Q: What does ML-r2SCAN meta-GGA give for the (110) surface plane of RhAcO3 (space group P2_1/m)?
A: The E_vac − E_VBM is 3.49 eV.

Task: estimate the ML-r2SCAN meta-GGA result for Zr12Al9Zn6In8Ru5 (space group Cm).
Answer: rigidity modulus 67 GPa